Surrogate-model predictions

{"compound": "Pm-3m ScPt(110) on Fm-3m Cs2GeF6(110)", "method": "estimated r²SCAN+rVV10", "remark": "this method failed a lab check: work of separation", "work of separation [J/m²]": 0.8}
{"compound": "Pb(111) on Pd2Si(10−11) (Fe2P structure)", "method": "estimated r²SCAN+rVV10", "remark": "this method has passed no lab check, and failed one on pairs that react", "work of separation [J/m²]": 1.6}
{"compound": "Ga(010)/Mo-terminated SrMoO3(001) (cubic perovskite type)", "method": "estimated r²SCAN+rVV10", "remark": "this method has passed no lab check, and failed one on pairs that react", "work of separation [J/m²]": 1.5}
{"compound": "P41212 TeO2(101) on Fddd RuGa2(010)", "method": "estimated r²SCAN+rVV10", "work of separation [J/m²]": 1.5}
{"compound": "hexagonal Zr(0001) deposited on orthorhombic FeP2(010)", "method": "estimated r²SCAN+rVV10", "remark": "this method failed a lab check: work of separation", "work of separation [J/m²]": 3.9}
{"compound": "hexagonal TiSe(10-10) deposited on cubic K2SnCl6(100)", "method": "estimated r²SCAN+rVV10", "remark": "this method failed a lab check: work of separation", "work of separation [J/m²]": 0.4}
{"compound": "tetragonal HfSiS(001) deposited on tetragonal ZnIn2Se4(100)", "method": "estimated r²SCAN+rVV10", "remark": "this method failed a lab check: work of separation", "work of separation [J/m²]": 0.2}
{"compound": "C2/m TaSb2(10-1) on R-3m AgScO2(11-20)", "method": "estimated r²SCAN+rVV10", "remark": "this method failed a lab check: work of separation", "work of separation [J/m²]": 0.7}
{"compound": "hexagonal TaSi2(10-11) deposited on monoclinic NdNbO4(010)", "method": "estimated r²SCAN+rVV10", "remark": "this method failed a lab check: work of separation", "work of separation [J/m²]": 1.1}
{"compound": "rhombohedral LiPb(01-12) deposited on SiO2(100) [I-42d]", "method": "estimated r²SCAN+rVV10", "remark": "this method failed a lab check: work of separation", "work of separation [J/m²]": 1.8}
{"compound": "cubic Pb(111) deposited on trigonal Ti3O(0001)", "method": "estimated r²SCAN+rVV10", "work of separation [J/m²]": 2.5}
{"compound": "hexagonal NbB2(0001) deposited on hexagonal Nd(0001)", "method": "estimated r²SCAN+rVV10", "work of separation [J/m²]": 3.6}